# Learned estimates of DFT results (not first-principles results)

[ML-r²SCAN] Ni3F [Pm-3m, No. 221], (110) surface: work function = 4.49 eV
[ML-r2SCAN with HSE06 band edges] YGe/F-terminated diamond (111) metal-semiconductor junction (remark: this method failed a lab check): electron barrier = 0.64 eV